# A fitted model's guesses (not calculations)

Formula & Symmetry & Method & Result \\
\hline
YBe4Cd2RhO9 & R-3c & ML-r2SCAN meta-GGA & mean linear CTE at 300 K 5.5 10⁻⁶/K \\
tetragonal Ti$_{6}$Al$_{2}$N & I4/mmm, no. 139 & ML-r2SCAN, quasi-harmonic to first order & mean linear thermal expansion coefficient at 300 K from r2SCAN 7.2 10⁻⁶/K \\
orthorhombic AuZn$_{2}$ & Cmmm, no. 65 & ML-r2SCAN, quasi-harmonic to first order & mean linear thermal expansion coefficient at 300 K from r2SCAN 20.4 10⁻⁶/K \\
orthorhombic W$_{2}$MoS$_{6}$ & Cmcm, no. 63 & ML-r2SCAN, quasi-harmonic to first order & mean linear thermal expansion coefficient at 300 K from r2SCAN 7.1 10⁻⁶/K \\
rhombohedral InBi(BO$_{3}$)$_{2}$ & R$\bar{3}$, no. 148 & ML-r2SCAN, quasi-harmonic to first order & mean linear thermal expansion coefficient at 300 K from r2SCAN 5.4 10⁻⁶/K \\
rhombohedral Sc$_{4}$Ti$_{3}$O$_{12}$ & R$\bar{3}$, no. 148 & ML-r2SCAN meta-GGA & mean linear CTE at 300 K 8.4 10⁻⁶/K \\
cubic Si$_{3}$Li & Fm$\bar{3}$m, no. 225 & ML-r2SCAN meta-GGA & mean linear CTE at 300 K 14.5 10⁻⁶/K \\
tetragonal KFe$_{2}$P$_{4}$ & I4/mmm, no. 139 & ML-r2SCAN, quasi-harmonic to first order & mean linear thermal expansion coefficient at 300 K from r2SCAN 12.1 10⁻⁶/K \\
cubic Ta$_{4}$FeCu$_{2}$Mo & Fm$\bar{3}$m, no. 225 & ML-r2SCAN, quasi-harmonic to first order & mean linear thermal expansion coefficient at 300 K from r2SCAN 7.3 10⁻⁶/K \\
cubic Ca$_{31}$ZnO$_{32}$ & Pm$\bar{3}$m, no. 221 & ML-r2SCAN meta-GGA & mean linear CTE at 300 K 12.2 10⁻⁶/K \\
MoSiO5 & Pnma & ML-r2SCAN meta-GGA & mean linear CTE at 300 K 7.6 10⁻⁶/K \\
hexagonal Cr$_{2}$BC & P6$_{3}$/mmc, no. 194 & ML-r2SCAN, quasi-harmonic to first order & mean linear thermal expansion coefficient at 300 K from r2SCAN 6.3 10⁻⁶/K \\
C20H34N2NiO10 & P-1 & ML-r2SCAN, quasi-harmonic to first order & mean linear thermal expansion coefficient at 300 K from r2SCAN 19.5 10⁻⁶/K \\
monoclinic Sc$_{19}$Ta$_{3}$C$_{17}$ & C2, no. 5 & ML-r2SCAN meta-GGA & mean linear CTE at 300 K 6.4 10⁻⁶/K \\
IrAl3 & Pnma & ML-r2SCAN, quasi-harmonic to first order & mean linear thermal expansion coefficient at 300 K from r2SCAN 9.0 10⁻⁶/K \\
triclinic ordered Cs$_{1.5}$Na$_{4.5}$Ti$_{2}$O$_{7}$ & P$\bar{1}$, no. 2 & ML-r2SCAN, quasi-harmonic to first order & mean linear thermal expansion coefficient at 300 K from r2SCAN 18.6 10⁻⁶/K \\
trigonal Ba$_{3}$Y$_{2}$ScAl$_{3}$O$_{12}$ & P$\bar{3}$1m, no. 162 & ML-r2SCAN meta-GGA & mean linear CTE at 300 K 8.1 10⁻⁶/K \\
tetragonal ordered Zn$_{0.8}$Mg$_{0.2}$S & I$\bar{4}$m2, no. 119 & ML-r2SCAN meta-GGA & mean linear CTE at 300 K 6.6 10⁻⁶/K \\
tetragonal Sr$_{2}$ZrO$_{4}$ & I4/mmm, no. 139 & ML-r2SCAN, quasi-harmonic to first order & mean linear thermal expansion coefficient at 300 K from r2SCAN 10.5 10⁻⁶/K \\
rhombohedral Sc$_{7}$FeNi$_{14}$Os & R3m, no. 160 & ML-r2SCAN, quasi-harmonic to first order & mean linear thermal expansion coefficient at 300 K from r2SCAN 10.5 10⁻⁶/K \\
monoclinic Na$_{2}$Tl$_{3}$PuO$_{6}$ & C2/m, no. 12 & ML-r2SCAN meta-GGA & mean linear CTE at 300 K 20.4 10⁻⁶/K \\
monoclinic Hf$_{4}$V$_{2}$Sn$_{2}$C & Pm, no. 6 & ML-r2SCAN, quasi-harmonic to first order & mean linear thermal expansion coefficient at 300 K from r2SCAN 7.6 10⁻⁶/K \\
CaSiO3 & Cmcm & ML-r2SCAN meta-GGA & mean linear CTE at 300 K 9.7 10⁻⁶/K \\
FeMn3 & Fm-3m & ML-r2SCAN, quasi-harmonic to first order & mean linear thermal expansion coefficient at 300 K from r2SCAN 15.1 10⁻⁶/K \\
L21 YAg$_{2}$In & - & ML-r2SCAN meta-GGA & mean linear CTE at 300 K 18.2 10⁻⁶/K \\
La10Nb3Al22Sn & P63/mmc & ML-r2SCAN meta-GGA & mean linear CTE at 300 K 11.2 10⁻⁶/K \\
orthorhombic Y$_{2}$ZnIn$_{3}$ & Pmm2, no. 25 & ML-r2SCAN, quasi-harmonic to first order & mean linear thermal expansion coefficient at 300 K from r2SCAN 14.2 10⁻⁶/K \\
orthorhombic Ca$_{2}$C$_{3}$ & Fdd2, no. 43 & ML-r2SCAN, quasi-harmonic to first order & mean linear thermal expansion coefficient at 300 K from r2SCAN 10.4 10⁻⁶/K \\
Li2Ca3N6 & Pmma & ML-r2SCAN meta-GGA & mean linear CTE at 300 K 19.1 10⁻⁶/K \\
tetragonal PdO$_{2}$ & P4$_{2}$/mnm, no. 136 & ML-r2SCAN meta-GGA & mean linear CTE at 300 K 4.9 10⁻⁶/K \\
orthorhombic ordered Na$_{0.5}$Li$_{5.5}$InAg & Cccm, no. 66 & ML-r2SCAN+rVV10, quasi-harmonic to first order & mean linear thermal expansion coefficient at 300 K from r2SCAN 30.8 10⁻⁶/K \\
orthorhombic NiSn$_{2}$O$_{5}$ & Pmn2$_{1}$, no. 31 & ML-r2SCAN+U & mean linear CTE at 300 K 5.3 10⁻⁶/K \\